Calculated results with some random noise added

{"compound": "baddeleyite-type HfO2", "system": "Lu–Al defect pair (Lu_Hf–Al_Hf)", "method": "approximate HSE", "remark": "the host may rearrange around Al_Hf–Lu_Hf(+1); a lower state of Al_Hf–Lu_Hf(+1) may be missing; the host may rearrange around Al_Hf(+1)", "binding energy (positive = bound) for (Al_Hf–Lu_Hf)[+1] from Al_Hf[+1] + Lu_Hf[0] [eV]": 1.8}
{"compound": "θ-Al2O3", "space_group": "C2/m", "system": "Ga on Al's site next to Mg on Al's site", "method": "approximate HSE", "donor level (+1/0) above Ev [eV]": -0.32}
{"compound": "4H-SiC", "space_group": "P63mc", "system": "Ga on Si's site next to O on C's site", "method": "approximate HSE", "binding energy (positive = bound) for (Ga_Si–O_C)[+1] from Ga_Si[-1] + O_C[+2] [eV]": 1.66}
{"compound": "monoclinic HfZrO4", "space_group": "Pc", "system": "Y–La defect pair (Y_Hf–La_Zr), chemically ordered alloy", "method": "approximate HSE", "binding energy (positive = bound) for neutral pair from neutral constituents [eV]": 0.62}
{"compound": "monoclinic ZrO2", "space_group": "P21/c", "system": "Al on Zr's site next to Hf on Zr's site", "method": "approximate HSE", "binding energy (positive = bound) for (Al_Zr–Hf_Zr)[0] from Al_Zr[0] + Hf_Zr[0] [eV]": -0.07}
{"compound": "monoclinic Ga2O3", "space_group": "C2/m", "system": "Pd diffusing interstitially, β-phase, neutral", "method": "approximate r²SCAN", "migration energy barrier along the [0 1 0] direction [eV]": 0.37}
{"compound": "zircon-type HfSiO4", "system": "vacancy–P defect pair (Va_O–P_Si)", "method": "approximate HSE", "transition level (+1/-1) above Ev [eV]": 5.82}